{"compound": "monoclinic Al2Ga2SnGeS8", "space_group": "P2/c", "method": "ML-DFT-r2SCAN", "electron effective mass for density of states calculations [m₀]": 1.64}
{"compound": "Ca2Tl6CoNi3F18", "space_group": "P-1", "method": "ML-r2SCAN+U", "electron effective mass for density of states calculations [m₀]": 5.3}
{"compound": "trigonal TiTa(PO4)3", "space_group": "P3m1", "method": "ML-DFT-r2SCAN", "electron effective mass for density of states calculations [m₀]": 7.4}
{"compound": "monoclinic RbTl2CrCl6", "space_group": "C2/m", "method": "ML-r2SCAN+U", "electron effective mass for density of states calculations [m₀]": 4.4}